Estimates, from a fitted model

# ML-estimated bandgap [electronvolts]; ML-estimated bulk modulus [GPa]
AsP0.09Bi0.06 = 0.65 44
cobalt vanadium oxide (CoVO4) = 1.60 90
V0.9Zn2BiP0.1O6 = 2.54 78
CaCd2As1.94P0.06 = 0.87 57
Zn6Te0.01S4.99Cl2 = 2.74 47
zirconium titanium oxide (Zr0.85Ti0.15O2) = 4.00 170
Ga0.97B0.03N = 3.38 210
Cu1.92O0.9N0.162I0.018 = 2.31 100